Properties predicted by machine learning for real and hypothetical materials

ML-r2SCAN+rVV10 predicts that monoclinic K<sub>2</sub>ScPuSe<sub>4</sub> [P2/m] has a distance to the next conduction band of its spin of 0.02 eV.
ML-r2SCAN+U gives monoclinic KCuScF<sub>6</sub> [C2/c] a distance to the next conduction band of its spin of 0.00 eV.
ML-r2SCAN+U predicts that triclinic Sr<sub>2</sub>CoAlO<sub>5</sub> [P-1] has a distance to the next conduction band of its spin of 0.02 eV.
ML-r2SCAN+U predicts that monoclinic MgCr<sub>3</sub>O(AsO<sub>4</sub>)<sub>3</sub> [P2<sub>1</sub>/m] has a distance to the next conduction band of its spin of 0.09 eV.
ML-r2SCAN+U predicts that monoclinic Ba<sub>7</sub>Mn<sub>4</sub>O<sub>15</sub> [P2<sub>1</sub>/c] has a distance to the next conduction band of its spin of 0.00 eV.
ML-r²SCAN gives monoclinic Sr<sub>3</sub>V<sub>6</sub>Cu<sub>6</sub>Te<sub>2</sub>O<sub>28</sub> [Cm] a distance to the next conduction band of its spin of 0.02 eV.
ML-r²SCAN predicts that orthorhombic Y<sub>3</sub>Gd<sub>5</sub>O<sub>12</sub> [I2<sub>1</sub>2<sub>1</sub>2<sub>1</sub>] has a distance to the next conduction band of its spin of 0.34 eV.
ML-r2SCAN+U predicts that BiMnTaO6 [Cmm2] has a distance to the next conduction band of its spin of 0.38 eV.
ML-r2SCAN+U gives UCs$_{2}$Cl$_{5}$ [Pnma, no. 62] a distance to the next conduction band of its spin of 0.00 eV.
ML-r2SCAN+rVV10 gives Pu2H2F3Cl [P3m1] a distance to the next conduction band of its spin of 0.02 eV.
ML-r2SCAN+rVV10 gives monoclinic LuCrSe<sub>3</sub> [P2<sub>1</sub>/m] a distance to the next conduction band of its spin of 0.14 eV.
ML-r2SCAN+U+rVV10 gives tetragonal (NH<sub>4</sub>)<sub>2</sub>MnO(P<sub>2</sub>O<sub>7</sub>) [P4bm] a distance to the next conduction band of its spin of 0.02 eV.